Within ML-r2SCAN+rVV10, lithium-tellurium-selenium-sulfur glass (21 at.% Li, 35 at.% Te, 9 at.% Se and 35 at.% S) (remark: a learned potential made the glass) is found to have a dens. of 4.27 g/cc.